- hexagonal Zr6CoSi2 (space group P-62m): ML-DFT-r2SCAN Pugh's ductility index (B/G) 2.15
- rhombohedral LiNbO3 (space group R-3c): ML-DFT-r2SCAN Pugh's ductility index (B/G) 1.55
- cubic HfNi4Rh (space group F-43m): ML-DFT-r2SCAN Pugh's ductility index (B/G) 2.02
- orthorhombic BaCa2Al5 (space group Immm): ML-DFT-r2SCAN Pugh's ductility index (B/G) 1.33